Rough figures, taken from calculations and perturbed at random

approximate HSE06 run on GaSb-I, Zn substituting for Ga next to a vacancy on the Sb sublattice (remark: v_Sb can rearrange into a lower defect) finished: binding energy at E_F = mid-gap = 0.67 eV
approximate HSE06 run on wurtzite GaN (P63mc), B-on-Ga substitution adjacent to F on the N sublattice finished: binding energy of the complex formed via B_Ga(0) + F_N(0) → B_Ga–F_N(0) = 1.13 eV
approximate HSE06 run on wurtzite AlN (P63mc), Hf substituting for Al immediately neighbouring C on the N sublattice finished: fixed-charge binding energy (q = +1) = 0.77 eV
approximate HSE06 run on B4 ZnO, Cu_Zn-Zn_i complex finished: defect-pair binding energy for Cu_Zn(0) + Zn_i(+2) + e⁻ → Cu_Zn–Zn_i(+1) = 2.54 eV
approximate HSE06 run on β-Si3N4, complex of B replacing a Si atom and P replacing a Si atom (remark: some electrons of B_Si–P_Si(-4) may be the host's own; B_Si–P_Si(-4) may not be converged; some electrons of P_Si(-3) may be the host's own) finished: binding energy (positive if they attract) (B_Si(-1) + P_Si(-3) → B_Si–P_Si(-4)) = -1.59 eV
approximate HSE06 run on polar orthorhombic HfO2, empty O lattice site immediately neighbouring Sr on the Hf sublattice finished: energy released by the reaction Sr_Hf(-2) + v_O(0) → Sr_Hf–v_O(-2) = 0.15 eV
approximate HSE06 run on bulk 2H-WSe2, N_Se-Nb_W pair finished: binding energy of the 0 complex = 0.36 eV
approximate HSE06 run on rock-salt MgO, complex of titanium at a magnesium site and the oxygen vacancy finished: binding energy of the 0 complex = 0.66 eV
approximate HSE06 run on diamond cubic Si (Fd-3m), carbon interstitial paired with interstitial nitrogen finished: binding energy of the -1 complex = 3.3 eV
approximate HSE06 run on germanium, Ga_Ge-O_i pair finished: binding energy (positive if they attract) (Fermi level at the conduction band's bottom) = 0.08 eV
approximate HSE06 run on zinc-blende SiGe, B at a Si site beside B replacing a Ge atom, an ordered alloy (remark: B_Si(-1) can rearrange into a lower defect) finished: binding energy evaluated at the conduction band's bottom = -0.8 eV
approximate HSE06 run on rhombohedral LaAlO3, N on O's site next to Sr on La's site finished: binding energy (attraction positive) for N_O(+3) + Sr_La(-1) → N_O–Sr_La(+2) = 0.12 eV